Task: estimate the ML-r2SCAN with hybrid band edges result for amorphous Er1O1.09N0.27 on GaN (remark: a learned potential made the glass; this method failed a lab check; 4f levels left out).
Answer: ΔEc (Er1O1.09N0.27 relative to GaN) 1.03 eV

Task: estimate the ML-DFT-r2SCAN result for amorphous Si44B36Mo13Al7 oxynitride with 16% N (remark: a learned potential made the glass).
Answer: total dielectric constant (electronic + ionic) 5.35

Q: What does ML-DFT-r2SCAN give for a solid solution of technetium in copper at a temperature of 400 K?
A: The grain-boundary segregation free energy ΔG_seg is -0.31 eV.

Task: estimate the ML-r2SCAN+rVV10 result for a sillenite-type Bi12SiO20(110)/tetragonal BaTiO3(210) junction, fit 3 (remark: this method failed a lab check).
Answer: work of separation (WoS) 1.38 J/m^2

Task: estimate the ML-DFT-r2SCAN result for Pd7CrSi4 [P-62m].
Answer: E_form -0.57 eV per atom

Q: What does ML-r2SCAN+rVV10 give for a cubic YNiBi(110)/SiO2(100) [P41212] junction (remark: this method failed a lab check)?
A: The work of separation (WoS) is 2.44 J/m^2.

Q: What does ML-DFT-r2SCAN give for CuLa2Ge2(010) [C2/m]?
A: The electron work function is 3.31 eV.

Task: estimate the ML-DFT-HSE06 result for CuAg2F4 [C2/m].
Answer: estimated Eg 2.85 eV